Surrogate-model predictions for known or invented materials (not simulated directly):

ML-DFT (r2SCAN) run on monoclinic magnesium pyroborate (10-4) surface, from the bulk band edges finished: IP = 7.04 eV
ML-hybrid DFT (HSE06) run on BaMgZnP2 (0001) surface in P3m1, from the bulk band edges finished: IP = 4.38 eV
ML-DFT (r2SCAN) run on Ca3PbSe4 (10-1) surface in P2/c, from the bulk band edges finished: IP = 4.74 eV
ML-DFT (r2SCAN) run on Ba2ScNbO6 (110) surface in Fm-3m, from the bulk band edges finished: IP = 6.29 eV